# Estimates from a network trained on simulations for materials that may not exist (not calculations)

Calculations on Au2YSb3 (R-3) with ML-r2SCAN yield a bulk modulus B_0 of 75 GPa. Calculations on a Pt (001)/TaN (110) (rock salt structure) stack with ML-r2SCAN+rVV10 (remark: this method failed a lab check) yield a work of separation of 4.87 J/m2. Calculations on BaPdIn (Pnma) with ML-r2SCAN yield a resistivity ρ at 300 K of 51 μΩ cm. With ML-r2SCAN, we obtain for Na2AgPS4 (Pmn21) a G of 9.9 GPa. With ML-r2SCAN, we obtain for Cu2Ta2Te3 (P63/mmc) a ΔE_f of -0.11 eV atom⁻¹. With ML-r2SCAN+rVV10, we obtain for amorphous Fe–Si–C (7 at.% Fe, 59 at.% Si and 34 at.% C, density 2.310 g/cm³) (remark: a learned potential made the glass) a formation energy E_f of 0.28 eV atom⁻¹. Calculations on a neutral V_Si center in Cu6AlSi (P4/mmm) (Si-rich) with ML-r2SCAN yield an E_f of 1.08 eV. With ML-r2SCAN, we obtain for the (10-11) surface of Gd2W3Al (P63/mmc) a surface energy γ of 1.88 J/m2.